ML estimates for materials that may not exist (not calculations).

We ran ML-r²SCAN on EuInN (P-6) and found that its modulus of rigidity is 41.3 GPa.